Read every value below as a machine-learned estimate of what the stated method would give, not as a calculation or measurement. Some random noise has been added.

With exchange and correlation described by ML-predicted HSE06, the pair binding energy for neutral pair from neutral constituents (positive if bound) for La on Cd's site next to Si on Te's site in zinc-blende CdTe (F-43m) is about 1.5 eV.
The ML-predicted HSE06 result for the pair binding energy (positive = bound) for neutral pair from neutral constituents of the N-Se pair (N_{i}–Se_{As}) in zinc-blende boron arsenide is 1.20 eV.
Based on ML-predicted HSE06, the Eb (neutral defects, positive = bound) for a Pd substitutional on B neighboring a Cl substitutional on N (PdB–ClN) in hexagonal boron nitride is estimated at 5.7 eV.
Note on the As_Se substitutional defect and an extra fluorine atom on the monolayer on neighbouring sites in monolayer WSe2: association energy (energy released on pairing, with all species neutral) with ML-predicted HSE06 is 2.52 eV.
Within the ML-predicted HSE06 approximation, the binding energy (positive if they attract) (between neutral defects) for Cr on Ti's site next to interstitial Ni in anatase TiO2 (I41/amd) takes the value about 2.9 eV.
The value we adopt for the ML-predicted HSE06 binding energy (positive if they attract) (between neutral defects) of a complex of a C-for-O substitution and a Mn-for-Ti substitution in antiferrodistortive SrTiO3 is about 2.6 eV.
For the binding energy (positive if they attract) (between neutral defects) of a Niᵢ-Znᵢ pair in h-boron nitride (P6₃/mmc), ML-predicted HSE06 yields 2.6 eV.
What does ML-predicted HSE06 give for the E_bind for neutral defects (> 0 is attractive) of a pair made of a N atom occupying an As lattice site and O at an interstitial site in zinc-blende gallium monoarsenide? 0.8 eV.
Here the binding energy (cost of moving the two defects far apart, all species neutral) for copper at a site normally held by Mo directly beside fluorine occupying one Se site in monolayer MoSe2 is given by ML-predicted HSE06 as 2.7 eV.
The ML-predicted HSE06 data give the Eb (positive if bound) for neutral pair from neutral constituents for W_i-Ru_Zn in zinc-blende ZnS (F-43m, No. 216) as about 2.9 eV.
In the case of interstitial C next to interstitial Pt in zinc-blende ZnS (F-43m), the binding energy (positive if they attract) (between neutral defects) from ML-predicted HSE06 is 3.19 eV.
ML-predicted HSE06 puts the binding energy E_b (isolated defects minus complex) for neutral defects for Hfᵢ-Zrᵢ in rhombohedral lanthanum aluminum oxide at 1.1 eV.
Estimated association energy for neutral pair from neutral constituents (positive if bound) for the Ba–Ag complex (Ba_{B}–Agᵢ) in h-BN (#194) (ML-predicted HSE06): about 5.36 eV.
For reference, the ML-predicted HSE06 defect-defect binding energy for substitutional lanthanum on the W site next to nickel substituting for W in monolayer WSe2 (remark: all defects neutral) is 0.9 eV.
The binding energy of the complex (> 0 is attractive) for neutral pair from neutral constituents for Be incorporated on the Sr sublattice paired with Pt incorporated on the Sr sublattice in antiferrodistortive SrTiO<sub>3</sub>, according to ML-predicted HSE06, is 0.4 eV.
